# Properties predicted by machine learning for possibly hypothetical materials

When amorphous Sb oxynitride with 26% N is calculated with ML-r2SCAN+rVV10 (remark: a learned potential made the glass), the per-atom formation energy is -1.21 eV/atom.
We ran ML-r2SCAN+rVV10 on amorphous CoTe4 (remark: a learned potential made the glass) and found that its per-atom formation energy is 0.00 eV/atom.
When amorphous Se-Ge-Sb (32 at.% Ge and 16 at.% Sb, balance Se) is calculated with ML-r2SCAN+rVV10 (remark: a learned potential made the glass), the per-atom formation energy is -0.13 eV/atom.
We ran ML-r2SCAN+rVV10 on amorphous Ge-Te-Se (29 at.% Te and 18 at.% Se, balance Ge) (remark: a learned potential made the glass) and found that its per-atom formation energy is 0.02 eV/atom.
When amorphous Nb-Si-O (cation ratio Nb:Si = 71:29) is calculated with ML-r2SCAN+rVV10 (remark: a learned potential made the glass), the per-atom formation energy is -2.87 eV/atom.
We ran ML-r2SCAN+rVV10 on amorphous Ta-Nb-Si-O (cation ratio Ta:Nb:Si = 49:44:7) (remark: a learned potential made the glass) and found that its per-atom formation energy is -2.93 eV/atom.
We ran ML-r2SCAN+rVV10 on amorphous In-Se-S (36 at.% Se and 15 at.% S, balance In) (remark: a learned potential made the glass) and found that its per-atom formation energy is -0.54 eV/atom.
We ran ML-r2SCAN+rVV10 on amorphous Te-Se-Zr (31 at.% Se and 16 at.% Zr, balance Te) (remark: a learned potential made the glass) and found that its per-atom formation energy is -0.33 eV/atom.
When amorphous Si0.054B0.946:H (26 at.% H, density 1.831 g/cm³) is calculated with ML-r2SCAN+rVV10 (remark: a learned potential made the glass), the per-atom formation energy is 0.13 eV/atom.
When amorphous Ge-Se-Te-S (10 at.% Se, 9 at.% Te and 9 at.% S, balance Ge) is calculated with ML-r2SCAN+rVV10 (remark: a learned potential made the glass), the per-atom formation energy is 0.07 eV/atom.
We ran ML-r2SCAN+rVV10 on amorphous Se-Sb-Y (15 at.% Sb and 13 at.% Y, balance Se) (remark: a learned potential made the glass) and found that its per-atom formation energy is -0.47 eV/atom.
When amorphous In-Ga-W-O (cation ratio In:Ga:W = 36:35:29) is calculated with ML-r2SCAN+rVV10 (remark: a learned potential made the glass), the per-atom formation energy is -2.01 eV/atom.